Estimates, from a fitted model

Columns: ML-estimated enthalpy of formation [eV/atom]; ML-estimated bulk modulus [GPa]; ML-estimated Debye temperature Θ_D [K]; ML-estimated thermal conductivity [W/(cm K)]; ML-estimated Young's modulus [GPa]
SRb6 = -0.43, 3.83, 75.1, 0.350, 3.19
monoclinic LuBr3 (C2/m, #12) = -2.12, 17.5, 134, 0.0148, 23.5
B3O (P42/mnm) = -1.00, 185, 1187, 0.467, 345
Ca3WN4 = -1.18, 85, 389, 0.052, 108
NiO2 = -0.77, 75, 472, 0.61, 136
BaP3 (P-1) = -0.79, 40.4, 266, 0.0195, 60
Sm2Hf2O7 = -3.84, 175, 459, 0.0196, 235
NaCeCl4 = -2.54, 30.6, 227, 0.0106, 33.1